# ML estimates for possibly hypothetical materials

amorphous La73Sb21Ti6 oxide was studied in ML-r²SCAN (remark: a learned potential made the glass), where its ΔE_form equals -3.1 eV per atom.